Machine-learning estimates, not calculations

| formula | space group | system | functional | remark | transition level above valence band (+1/0) [eV] |
|---|---|---|---|---|---|
| diamond cubic Si | Fd-3m, No. 227 | pair made of a substitutional Pt atom and a vanadium interstitial | estimated DFT-HSE06 | shallow levels aren't counted | 0.62 |